All results below come from a machine-learned surrogate that estimates what the named method would give; none is a calculation or measurement. Some random noise has been added.

System: Rh(111) bonded to β-NaFeO2-type LiGaO2(010) with 1/2 ML of S in between (remark: not checked against measurements); functional: surrogate r2SCAN; relaxed work of separation: 0.2 J/m2.
The surrogate HSE06 number for the pair binding energy (energy of the isolated neutral defects minus that of the neutral pair) of SiGe containing S substituting for Si and substitutional O on the Ge site as nearest neighbours is 2.0 eV.
Surrogate r2SCAN | the W(110)/HfC(001) (rock salt structure) boundary decorated with 8.2 atoms/nm² of S (remark: not checked against measurements) | interfacial work of separation (both surfaces relaxed, impurity retained by the one that binds it more strongly) | 0.1 J/m²
In the case of one Si atom in place of a host O atom as a nearest neighbour of one H atom in place of a host O atom in α-Al2O3, the pairing energy (isolated neutral defects minus neutral pair, positive if bound) from surrogate HSE06 is about 0.26 eV.
